Estimates for ideal, clean interfaces

* cubic antiperovskite K₃OI(110) grown on rhombohedral boron subphosphide (101̄1): surrogate r²SCAN+rVV10 work of separation per unit area 0.43 J/m²
* trigonal silver subfluoride (101̄0) grown on orthorhombic YGe(001): surrogate r²SCAN+rVV10 work of separation per unit area 2.71 J/m²
* magnesium(0001)–aluminum fluoride (112̄0) (rhombohedral trifluoride structure) interface: surrogate r²SCAN+rVV10 (remark: this method failed a lab check: a work of adhesion's change between two substrates) interface separation energy 0.44 J/m²
* P-6m2 WC(10-10) on Pm-3m TbMg(110): surrogate r²SCAN+rVV10 work of separation per unit area 3.46 J/m²
* P6/mmm ThNi2(0001) on Pmmn Ag3Sn(100): surrogate r²SCAN+rVV10 work of separation per unit area 2.51 J/m²
* monoclinic Nb₂Se(100) grown on rhombohedral HgIn(101̄4): surrogate r²SCAN+rVV10 work of separation per unit area 1.44 J/m²
* Fm-3m NaI(100) on Fm-3m Xe(100): surrogate r²SCAN+rVV10 work of separation per unit area 0.14 J/m²
* nickel(111)–beryllium aluminate (100) (olivine structure) interface: surrogate r²SCAN+rVV10 (remark: this method failed a lab check: a work of adhesion's change between two substrates) interface separation energy 1.8 J/m²
* α-W(110) grown on wolframite-type zinc tungstate (010): surrogate r²SCAN+rVV10 (remark: this method failed a lab check: work of separation) work of separation per unit area 1.68 J/m²
* R-3m Y2C(0001) on Pbcn W2C(101): surrogate r²SCAN+rVV10 work of separation per unit area 3.34 J/m²
* cubic indium antimonide (110) grown on half-Heusler YNiSb(110): surrogate r²SCAN+rVV10 work of separation per unit area 1.79 J/m²
* CsCl-type ErMg(111) grown on hexagonal close-packed osmium(101̄1): surrogate r²SCAN+rVV10 work of separation per unit area 4.04 J/m²
* cubic ZrMo₂(111) grown on hexagonal Ta₄AlC₃(0001): surrogate r²SCAN+rVV10 work of separation per unit area 5.98 J/m²
* hexagonal magnesium(101̄0) grown on tetragonal tin(101): surrogate r²SCAN+rVV10 work of separation per unit area 1.33 J/m²
* I41/amd Sn(100) on R3m MoS2(0001): surrogate r²SCAN+rVV10 (remark: this method failed a lab check: work of separation) work of separation per unit area 0.42 J/m²
* bct indium(110) grown on defect chalcopyrite zinc indium telluride (001): surrogate r²SCAN+rVV10 (remark: this method failed a lab check: work of separation) work of separation per unit area 0.89 J/m²
* orthorhombic AuSn₄(010) grown on hexagonal rhenium(101̄0): surrogate r²SCAN+rVV10 work of separation per unit area 2.6 J/m²
* cubic lanthanum hexaboride (111) grown on L12 ThRh₃(111): surrogate r²SCAN+rVV10 work of separation per unit area 4.16 J/m²
* tetragonal diplatinum silicide (100) grown on tetragonal titanium aluminide (101): surrogate r²SCAN+rVV10 work of separation per unit area 3.66 J/m²
* hexagonal chromium aluminum carbide (0001) grown on body-centered cubic niobium(110): surrogate r²SCAN+rVV10 work of separation per unit area 5.14 J/m²
* orthorhombic iron diselenide (010) grown on orthorhombic disilicon dinitride oxide (110): surrogate r²SCAN+rVV10 work of separation per unit area 1 J/m²
* cubic iridium(100) grown on cubic rubidium auride oxide (100): surrogate r²SCAN+rVV10 (remark: this method failed a lab check: work of separation) work of separation per unit area 1.41 J/m²
* bct indium(101) grown on tetragonal SmSF(001): surrogate r²SCAN+rVV10 (remark: this method failed a lab check: work of separation) work of separation per unit area 0.56 J/m²
* cubic Cu₃Au(100) grown on trigonal silicon nitride (101̄0): surrogate r²SCAN+rVV10 (remark: this method failed a lab check: work of separation) work of separation per unit area 2.14 J/m²
* face-centered cubic platinum(110) grown on monoclinic arsenic triselenide (010): surrogate r²SCAN+rVV10 (remark: this method failed a lab check: work of separation) work of separation per unit area 1.71 J/m²
* tetragonal strontium disulfide (112) grown on layered hexagonal MgMoN₂(101̄2): surrogate r²SCAN+rVV10 work of separation per unit area 1.17 J/m²
* Fd-3m YIr2(100) on I-4 ZnGa2Se4(100): surrogate r²SCAN+rVV10 (remark: this method failed a lab check: work of separation) work of separation per unit area 1.85 J/m²
* t-ZrO₂(101) grown on rhombohedral scandium chloride (0001): surrogate r²SCAN+rVV10 work of separation per unit area 0.33 J/m²
* orthorhombic cobalt digermanide (201) grown on hexagonal strontium(0001): surrogate r²SCAN+rVV10 work of separation per unit area 1.94 J/m²
* tetragonal CoPt(100) grown on hexagonal Pt₂Ge(101̄1): surrogate r²SCAN+rVV10 work of separation per unit area 3.63 J/m²
* hexagonal niobium nitride (101̄0) grown on tetragonal tin(100): surrogate r²SCAN+rVV10 work of separation per unit area 1.06 J/m²
* copper(001)–aluminum fluoride (101̄0) (rhombohedral trifluoride structure) interface: surrogate r²SCAN+rVV10 (remark: this method failed a lab check: a work of adhesion's change between two substrates) interface separation energy 0.26 J/m²